Predictions of a model fitted to DFT for real and hypothetical materials.

Crystal	Symmetry	Functional	Electron effective mass m* [m_0]
C12H9BrMnN8	Pba2	ML-r²SCAN+rVV10	9
TlVTeO6	Ima2	ML-r²SCAN+U	3
N9H3Sb5O2	P-1	ML-r²SCAN+rVV10	1.0
Pt3P2Se8	P-3m1	ML-r²SCAN+rVV10	0.5
RbWOBr4	P-6	ML-r²SCAN+U	4
NaAcTmH3S5	P-1	ML-DFT-r2SCAN	1.0
Ca2MnHfO6	I-42d	ML-r²SCAN+U	0.7
C3H7MgNO7	P2_12_12_1	ML-r²SCAN+rVV10	8
Dy2O2S	F222	ML-DFT-r2SCAN	0.7
SrMn2F10	C2	ML-r²SCAN+U	6
Fr2TeCl6	Fm-3m	ML-r²SCAN+rVV10	0.7
GeSF2	Pnna	ML-r²SCAN+rVV10	0.6
Sr5Ca10As6S3O3	P-1	ML-r²SCAN+rVV10	0.4
KNaGdScS4	P2/m	ML-HSE06 with spin-orbit coupling where it matters, over all directions	0.7
BaZr2SnO6	R3	ML-DFT-r2SCAN	1.2
Mg2AlAsN4	I-4	ML-r²SCAN+rVV10	0.3
KZnI3	P2_1/c	ML-r²SCAN+rVV10	0.6
V2SiO4	Pnma	ML-r²SCAN+U	0.5
MnMoF6	R-3	ML-r²SCAN+U	18
C22H24Br2RuO8	P-1	ML-r²SCAN+rVV10	10
Tl2PaNbO6	I4/mmm	ML-DFT-r2SCAN	2.3
K2CaYbP2	P-4m2	ML-r²SCAN+rVV10, without spin-orbit coupling, over all directions	0.6
Rb2NaAl2(PO4)3	P21/c	ML-DFT-r2SCAN	0.5
C26H18I2N2Pt	P-1	ML-r²SCAN+rVV10	5